Output of a DFT surrogate for materials that may not exist

We ran ML-DFT-r2SCAN on Ge1 K4 Li3 Nb1 O6 (P21, #4) and found that its distance to the next conduction band is 0.1 eV.
We ran ML-r2SCAN+rVV10 on Cl4 Cs1 Li1 Tl2 (P2/m, #10) and found that its distance to the next conduction band is 0.8 eV.
When C4 F12 In6 N2 O13 (C2/c, #15) is calculated with ML-r2SCAN+rVV10, the distance to the next conduction band is 0.0 eV.
When Al4 Ga2 O9 (P21/c, #14) is calculated with ML-DFT-r2SCAN, the distance to the next conduction band is 1.3 eV.
When C3H3ClOSe2 (P21/c, #14) is calculated with ML-r2SCAN+rVV10, the distance to the next conduction band is 0.0 eV.
When Na2Li3Hf5Ag15S20 (R-3m) is calculated with ML-r2SCAN+rVV10, the distance to the next conduction band is 0.1 eV.
We ran ML-DFT-r2SCAN on Mg3 O10 Se5 Si3 Ti3 (Cmce, #64) and found that its distance to the next conduction band is 0.0 eV.
We ran ML-DFT-r2SCAN on Fr2CoAgH6 (P-3m1) and found that its distance to the next conduction band is 0.4 eV.
When Na11MnP5 (Cm) is calculated with ML-DFT-r2SCAN, the distance to the next conduction band is 0.5 eV.
When cesium bismuthide (Cs3Bi) (Cm, #8) is calculated with ML-r2SCAN+rVV10, the distance to the next conduction band is 1.3 eV.
We ran ML-r2SCAN+rVV10 on C7H8MnIN2Sn2 (P-1, #2) and found that its distance to the next conduction band is 0.1 eV.
We ran ML-DFT-r2SCAN on H1 O11 S3 Y1 (P21/m, #11) and found that its distance to the next conduction band is 0.0 eV.
We ran ML-r2SCAN+rVV10 on H25Au2C28N7O6 (P-1) and found that its distance to the next conduction band is 0.1 eV.
We ran ML-r2SCAN+rVV10 on Ba3 Br2 O5 Y2 (I4/mmm, #139) and found that its distance to the next conduction band is 0.2 eV.
When As2 Be2 O5 (Fmmm, #69) is calculated with ML-DFT-r2SCAN, the distance to the next conduction band is 0.4 eV.
We ran ML-r2SCAN+rVV10 on H10 N3 O2 P1 Se1 (P-1, #2) and found that its distance to the next conduction band is 0.8 eV.